# Approximate values from a learned model for materials that may not exist

At the ML-r2SCAN+rVV10 with HSE06 band edges level, a Ta2C(01-11) contact to BAs(100) (remark: this method failed a lab check) shows a barrier height Φ_Bn of 1.3 eV. At the ML-r2SCAN+rVV10 with HSE06 band edges level, P-6m2 WC(10-11) on F-43m HoNiSb(110) (remark: this method failed a lab check; 4f levels left out) shows a barrier height Φ_Bn of 0.2 eV. At the ML-r2SCAN+rVV10 with HSE06 band edges level, a cubic TaN(100) contact to InSe(0001) (P63/mmc) (remark: this method failed a lab check) shows a barrier height Φ_Bn of 0.0 eV. At the ML-r2SCAN+rVV10 with HSE06 band edges level, an Al(100) contact to Sc2O3(110) (remark: this method failed a lab check) shows a barrier height Φ_Bn of 1.3 eV. At the ML-r2SCAN+rVV10 with HSE06 band edges level, Pm-3m LaSn3(100) on Pnna SnWO4(010) (remark: this method failed a lab check) shows a barrier height Φ_Bn of 0.0 eV. According to ML-r2SCAN+rVV10 with HSE06 band edges, a LaRh2(100) contact to Zn2V2O7(021) (remark: this method failed a lab check) has a barrier height Φ_Bn of 0.3 eV. At the ML-r2SCAN+rVV10 with HSE06 band edges level, an Al(110) contact to CuAlSe2(103) (remark: this method failed a lab check) shows a barrier height Φ_Bn of 1.2 eV. At the ML-r2SCAN+rVV10 with HSE06 band edges level, a Ti2N(111) contact to PbBr2(100), coincidence cell 3 (remark: this method failed a lab check) shows a barrier height Φ_Bn of 0.9 eV. According to ML-r2SCAN+rVV10 with HSE06 band edges, R-3m Y2C(0001) on P-1 In4Sn3O12(001) (remark: this method failed a lab check) has a barrier height Φ_Bn of -0.8 eV. According to ML-r2SCAN+rVV10 with HSE06 band edges, a HoRh(110) contact to CuAlTe2(110) (remark: this method failed a lab check; 4f levels left out) has a barrier height Φ_Bn of 1.1 eV. At the ML-r2SCAN+rVV10 with HSE06 band edges level, a Ni2Si(100) contact to SnF4(001) (remark: this method failed a lab check) shows a barrier height Φ_Bn of 0.1 eV. At the ML-r2SCAN+rVV10 with HSE06 band edges level, a Ta2C(01-11) contact to CsF(100) (remark: this method failed a lab check) shows a barrier height Φ_Bn of 1.2 eV.